Rough figures, taken from calculations and perturbed at random

Calculations on the H-O pair (Hᵢ–O_N) in aluminum nitride with approximate DFT-HSE06 yield a charge-state transition level (0/2+) referenced to the VBM of 2.46 eV.